scandium copper sulfide (Sc5Cu4S) (I-42m, tetragonal)
functional: ML-r²SCAN
compression modulus: 91 GPa